Approximate values: calculated results with some random noise added.

For the unrelaxed W_sep for the a-ZrO2–crystalline Pd3V interface (remark: a learned potential made the glass), the approximate DFT (r2SCAN) value is 2.02 J m⁻².
The approximate DFT (r2SCAN) unrelaxed W_sep for the a-HfO2–crystalline W3Ta interface, interfacial oxygen 2 nm⁻² (remark: a learned potential made the glass) is about 4.25 J m⁻².
The approximate DFT (r2SCAN) data give the unrelaxed W_sep for crystalline PtTc on amorphous ZrO2 with 2 O/nm² between them (remark: a learned potential made the glass) as about 2.81 J m⁻².
The short answer is that the approximate DFT (r2SCAN) unrelaxed W_sep for the a-Al2O3–crystalline Mo3VC4 interface, interfacial oxygen 2 nm⁻² (remark: a learned potential made the glass) is 2.5 J m⁻².
Note that the approximate r²SCAN+rVV10 unrelaxed work of adhesion for HfS2 monolayer contacted by ZrSiTe is 0.42 J m⁻².
For reference, the approximate r²SCAN+rVV10 unrelaxed work of adhesion for WSi2N4 monolayer contacted by Pt3Sn(111) is 0.1 J m⁻².
If you need the unrelaxed W_sep for the a-ZrO2–crystalline NbTc interface, interfacial oxygen 2 nm⁻² (remark: a learned potential made the glass), approximate DFT (r2SCAN) gives about 3.80 J m⁻².
At the approximate r²SCAN+rVV10 level, the unrelaxed work of adhesion for TiS3 monolayer contacted by TiTe2 is about 0.2 J m⁻².
Approximate DFT (r2SCAN) | crystalline Zr3TaC4 on amorphous ZrO2 with 7 O/nm² between them (remark: a learned potential made the glass) | unrelaxed W_sep | 3.1 J m⁻²
For a system consisting of the a-Al2O3–Hf interface (remark: a learned potential made the glass), the approximate DFT (r2SCAN) unrelaxed W_sep is 3.71 J m⁻².
Here the unrelaxed work of adhesion for HfSe2 monolayer contacted by Ta(111) is given by approximate r²SCAN+rVV10 as about 1.95 J m⁻².
Method: approximate DFT (r2SCAN); property: unrelaxed W_sep; structure: the a-ZrO2–crystalline MoTaC2 interface, interfacial oxygen 4.5 nm⁻² (remark: a learned potential made the glass); value: about 3.01 J m⁻².
The entry for monolayer α-In2Se3 (octahedral In down) on NbS2 records the approximate r²SCAN+rVV10 unrelaxed work of adhesion as 0.5 J m⁻².
For the unrelaxed work of adhesion of monolayer MoSSe (Se side down) on TiS2, approximate r²SCAN+rVV10 yields 0.5 J m⁻².
